However they are worded, all statements below give machine-learned estimates of the named method's results, not calculations or measurements. Some random noise has been added.

ML-predicted r2SCAN | a film of K(110) on TaN-ended TaN(10-11) (tungsten carbide structure) with an amount of Al equivalent to 2/3 ML at the interface (remark: not checked against measurements) | relaxed separation energy per unit area | 0.9 J/m²
The table lists the ML-predicted r2SCAN bulk-to-interface segregation energy for C at an interstitial site in the interfacial region of Mo3Si (A15)/Si(111) (remark: an idealized interface) as -1.7 eV.
The table lists the ML-predicted r2SCAN interface segregation energy for an interstitial Ta atom at the plane of contact between amorphous Mg0.8Al0.2O1.1 and Si(001) (remark: an idealized interface; a learned potential made the glass) as about 0.1 eV.
Estimated interstitial binding energy (relative to the existing neutral cluster and a distant neutral interstitial, positive if bound) for a complex of one vacancy and four In on adjoining lattice sites in Si (Fd-3m) with an interstitial vanadium atom attached (ML-predicted HSE06): 1.8 eV.
As for the Bi-on-Si substitution in the first coordination shell of an interstitial H atom in SiGe, the defect-pair binding energy (all species neutral, positive for attraction) with ML-predicted HSE06 comes out at about 0.2 eV.
If you need the neutral-pair binding energy for the 1NN complex of substitutional Co on the Ge site with an extra Mn atom between lattice sites in SiGe, ordered as zinc blende (the real alloy is random), ML-predicted HSE06 gives 2.0 eV.
With ML-predicted r2SCAN+rVV10, the relaxed separation energy per unit area for a film of Ta(110) on Mn5Si3-type Ti5Si3(10-10) with N at a dose of 4.0e14 cm^-2 at the interface (remark: this method has passed no lab check, and failed one on pairs that react) is about 4.35 J/m2.
The ML-predicted HSE06 result for the neutral-pair binding energy (positive when the pair is more stable than its separate neutral parts) of substitutional La on the Si site paired with Fe substituting for Si at nearest-neighbour distance in silicon is 1.6 eV.
ML-predicted r2SCAN predicts the interfacial work of separation for the Mg(0001)/Ti-ended Ti2AlN(0001) (211 MAX structure) interface with F at a dose of 1.1e15 cm^-2 (remark: not checked against measurements) to be 0.1 J/m2.
Result for B occupying one Si site located at the Si(001)/Ti2In5 (relaxed from COD 7222709) boundary (remark: an idealized interface), ML-predicted r2SCAN level, segregation energy per dopant atom: about -1.2 eV.
Estimated pair binding energy (energy of the isolated neutral defects minus that of the neutral pair) for one B atom in an interstitial position directly beside the Sb_P substitutional defect in InP (F-43m) (ML-predicted HSE06): 0.1 eV.
